Crystal	Space group	Method	Remark	Result
(11-2) GaCu2Pd8 surface	C2/m	ML-DFT (r2SCAN)	-	work function 5.01 eV
amorphous SiMgOxNy (Si:Mg = 70:30, O:N = 92:8)	-	ML-hybrid DFT (HSE06)	a learned potential made the glass	estimated gap with tail states 4.85 eV
(20-1) Al3Os3Si2Ge surface	C2	ML-r2SCAN+rVV10	-	work function 4.75 eV
FeSi-structured CoSi(110)/TiAl(101) interface	-	ML-r2SCAN+rVV10	this method failed a lab check	work of separation 3.43 J/m²